# Predictions of a model fitted to DFT for known or invented materials (not first-principles results)

Crystal & Space group & Method & Result \\
\hline
MnP5Si & #2 & ML-r2SCAN+rVV10 & m_h* 1.49 m_0 \\
Na3Al5Sb3P3 & P21/m & ML-r2SCAN+rVV10 & m_h* 0.51 m_0 \\
Ca3Mg2(HPO4)2(PO4)2·4H2O & #2 & ML-r2SCAN meta-GGA & m_h* 15.2 m_0 \\
H24C20N3O7 & #2 & ML-r2SCAN+rVV10 & m_h* 13.2 m_0 \\
Cl16I2Nb6Rb2Te3 & #156 & ML-r2SCAN+rVV10 & m_h* 9.1 m_0 \\
Ge2HSe4 & #147 & ML-r2SCAN+rVV10 & m_h* 1.53 m_0 \\
CoSb2Se4 & C2/m & ML-r2SCAN+rVV10 & m_h* 0.82 m_0 \\
Al2BeGeN4 & #7 & ML-r2SCAN meta-GGA & m_h* 1.42 m_0 \\
In2SeTe2 & #44 & ML-r2SCAN+rVV10 & m_h* 0.64 m_0 \\
Al2SeSn & #122 & ML-r2SCAN, averaged at 300 K, over all directions & mean hole effective mass m_h* 0.68 m_0 \\
CaH4Mo6N6O2 & #11 & ML-r2SCAN+rVV10 & m_h* 1.11 m_0 \\
Cl6CsMnY & #8 & ML-r2SCAN+U+rVV10 & m_h* 11.9 m_0 \\
Ba2O24PoRa6Ti7 & #1 & ML-r2SCAN meta-GGA & m_h* 3.5 m_0 \\
tetrafluorogermane & #84 & ML-r2SCAN meta-GGA & m_h* 7.9 m_0 \\
SnTeSe4 & C2/m & ML-r2SCAN+rVV10 & m_h* 0.41 m_0 \\
IrRuS2SbTe & #4 & ML-r2SCAN+rVV10 & m_h* 0.89 m_0 \\
Cd2AlSbCl4 & I41/a & ML-r2SCAN+rVV10 & m_h* 2.11 m_0 \\
NaBI4 & Cmcm & ML-r2SCAN meta-GGA & m_h* 1.57 m_0 \\
BaO4Ra & #11 & ML-r2SCAN+rVV10 & m_h* 2.90 m_0 \\
CaLiO4Rh & #11 & ML-r2SCAN+U & m_h* 4.9 m_0 \\
AlHg2Mg8MoTe12 & #43 & ML-r2SCAN+rVV10 & m_h* 3.3 m_0 \\
C7H13IO5 & #5 & ML-r2SCAN meta-GGA & m_h* 8.5 m_0 \\
LuSbI6 & C2 & ML-r2SCAN+rVV10 & m_h* 1.45 m_0 \\
Br6Cs2GdNa & #225 & ML-r2SCAN+rVV10 & m_h* 1.87 m_0 \\
AgFe2KS4 & #7 & ML-r2SCAN meta-GGA & m_h* 2.24 m_0 \\
O16PtZn15 & #8 & ML-r2SCAN meta-GGA & m_h* 4.1 m_0 \\
linarite (CuH2O6PbS) & - & ML-r2SCAN+rVV10 & m_h* 7.0 m_0 \\
F2SiY2 & #166 & ML-r2SCAN+rVV10 & m_h* 1.07 m_0 \\
Li6Mn2O7 & #2 & ML-r2SCAN+U & m_h* 6.5 m_0 \\
Bi2Lu4Mg3Te12 & #216 & ML-HSE06 hybrid DFT & m_h* 0.75 m_0 \\
N2O5 & C2/m & ML-r2SCAN+rVV10 & m_h* 5.5 m_0 \\
HfO6SnTi & #102 & ML-r2SCAN meta-GGA & m_h* 1.80 m_0 \\